Surrogate-model predictions

* monoclinic HfO₂, defect pair of vanadium at an interstitial site and hafnium-site titanium: ML-predicted hybrid DFT (HSE06) association energy for Ti_Hf⁰ + vanadiumᵢ³⁺ → (Ti_Hf-vanadiumᵢ)³⁺ (energy cost of separating the pair) 0.49 eV
* α-Al2O3, complex of a vacant Al site and a vacancy on the Al sublattice at nearest-neighbour separation: estimated HSE06 (remark: shallow levels aren't counted) -5/-6 level, VBM-referenced 2.99 eV
* wurtzite GaN (P63mc), Co_i defect paired with the K-on-Ga substitution at nearest-neighbour distance: ML-predicted HSE06 neutral complex dissociation energy 4.69 eV
* zinc-blende GaP, one Na atom in place of a host Ga atom next to the Si-on-Ga substitution: ML-HSE06 neutral binding energy 2.65 eV
* rutile SnO2 (P42/mnm), complex of substitutional La on the Sn site and the N_i defect at nearest-neighbour separation: ML-estimated HSE06 (remark: shallow levels aren't counted) transition level for 0/-1 relative to the VBM 2.5 eV
* zinc-blende GaAs, 1NN complex of Nb occupying one Ga site with O substituting for As: surrogate HSE06 charge-neutral pair binding energy 0.93 eV
* wurtzite ZnO (P63mc), V_O defect immediately neighbouring Sc substituting for Zn: ML-estimated HSE06 binding energy of the +1 complex -0.37 eV
* Si (Fd-3m), As on the Si site paired with a Si vacancy, q = -2, diamond-cubic: ML-predicted r2SCAN activation energy for migration 1.18 eV